Surrogate-model predictions

formula  space group  system  method  result
wurtzite GaN  P63mc  single N interstitial as a nearest neighbour of the Ga_i defect  ML-HSE06  binding energy of the pair in charge state +3 1.03 eV
Cu2O  Pn-3m  C atom at an interstitial site next to a Fe_i interstitial  ML-estimated HSE06  binding energy in the neutral charge state 2.53 eV
rutile TiO2  -  Se_O-V_Ti complex  ML-HSE06  binding energy of the complex formed via Se_O(+2) + v_Ti(0) → Se_O–v_Ti(+2) 2.95 eV
m-HfO2  -  Zr at a Hf site beside a Nb_Hf substitution  ML-predicted HSE06  binding energy in the neutral charge state 0 eV
zircon (ZrSiO4)  -  B_Zr substitution next to a nickel interstitial  surrogate HSE06  binding energy when E_F lies at mid-gap 1.98 eV
β-Ga2O3  -  Li on Ga's site next to Nb on Ga's site  estimated HSE06  binding energy (Fermi level at the host's own trapped hole's level) -0.17 eV
monoclinic ZrO2  P21/c  Ta_Zr-Ni_i pair  estimated HSE06  energy lowering upon pairing, Ta_Zr(0) + Ni_i(0) → Ta_Zr–Ni_i(0) 0.34 eV
α-quartz SiO2  P3221  Lu substituting for Si next to Al on the Si sublattice  estimated HSE06  binding energy (attraction positive) for Al_Si(-1) + Lu_Si(-1) → Al_Si–Lu_Si(-2) -1.21 eV
silicon  -  Mn interstitial next to Sb occupying one Si site  ML-predicted HSE06  binding energy in the neutral charge state 0.2 eV
θ-Al2O3  -  N atom occupying an O site next to a Ta atom occupying an Al site  estimated HSE06  binding energy (positive if they attract) (between neutral defects) 3.63 eV
4H-SiC  -  1NN complex of substitutional Sc on the Si site with a single N interstitial  estimated HSE06  binding energy with the Fermi level at mid-gap 0.59 eV
HfZrO4  Pc  Hf_O-Mg_Hf pair, an ordered alloy  ML-HSE06  binding energy when E_F lies at mid-gap 2.89 eV
A-La2O3  -  S_O-Sn_La pair  ML-predicted HSE06  energy gain upon S_O(0) + Sn_La(-1) → S_O–Sn_La(-1) 0.85 eV
2H-MoS2  -  Re on Mo's site next to interstitial Mn  ML-predicted HSE06  association energy for Re_Mo(0) + Mn_i(0) → Re_Mo–Mn_i(0) 0.54 eV
rhombohedral LaAlO3  R-3c  Ti at a site normally held by La directly beside a single Li atom replacing Al  ML-HSE06  binding energy of the +3 complex 0.43 eV
wurtzite ZnO  P63mc  defect pair of an oxygen vacancy defect and a vanadium interstitial defect  ML-hybrid DFT (HSE06)  binding energy Eb for neutral pair from neutral constituents (positive = bound) 0.5 eV
β-Si3N4  -  Be on Si's site next to interstitial H  ML-predicted HSE06  binding energy evaluated at the valence band's top 0.92 eV
rutile GeO2  -  1NN complex of Al occupying one Ge site with Cl at an interstitial site  ML-estimated HSE06  binding energy, neutral complex from neutral partners 4.4 eV
h-BN  -  Ca_B-W_B pair  ML-predicted HSE06  equilibrium binding energy at the conduction band's bottom 0.16 eV
MgO  Fm-3m  interstitial H atom immediately neighbouring C on the O sublattice  ML-HSE06  binding energy (positive if they attract) (between neutral defects) 4.64 eV
wurtzite AlN  P63mc  vacancy of N next to interstitial Ni  estimated HSE06  association energy for v_N(+1) + Ni_i(+2) → v_N–Ni_i(+3) -0.27 eV
bixbyite In2O3  Ia-3  substitutional Cu on the In sublattice paired with an O_i interstitial  ML-estimated HSE06  E_B (neutral) 1.41 eV
tetragonal SrTiO3  -  Ge_Sr-Co_i complex  ML-estimated HSE06  defect-pair binding energy for Ge_Sr(0) + Co_i(+1) → Ge_Sr–Co_i(+1) 0.63 eV
diamond-cubic Ge  Fd-3m  interstitial Na beside interstitial Fe  ML-HSE06  neutral-state association energy 0.17 eV
C  Fd-3m  first-neighbour pair formed by Sn occupying one C site and Te occupying one C site  ML-HSE06  binding energy (positive if they attract) (Sn_C(0) + Te_C(+2) → Sn_C–Te_C(+2)) -2.02 eV
cubic Y2O3  Ia-3  Be occupying one Y site paired with the Nb-on-Y substitution at nearest-neighbour distance  ML-estimated HSE06  equilibrium binding energy at the conduction band's bottom 0.47 eV
wurtzite BeO  -  complex of Li at a Be site and a V_O vacancy  ML-estimated HSE06  binding energy (positive if they attract) (Li_Be(-1) + v_O(+2) → Li_Be–v_O(+1)) 2.39 eV
hafnon, HfSiO4  -  C substituting for O adjacent to a vacancy left by a missing Si atom  ML-predicted HSE06  binding energy for C_O(0) + v_Si(-3) → C_O–v_Si(-3) 3.24 eV
fluorite CaF2  -  Li on Ca's site next to a vacancy of F  ML-HSE06  charge-neutral pair binding energy 7.17 eV
zinc-blende GaP  F-43m  Cl_P-V_Ga pair  ML-predicted HSE06  energy gain upon Cl_P(+2) + v_Ga(-3) → Cl_P–v_Ga(-1) 3.28 eV
bixbyite Sc2O3  -  C on O's site next to Mg on Sc's site  ML-HSE06  binding energy of the pair in charge state -3 -0.75 eV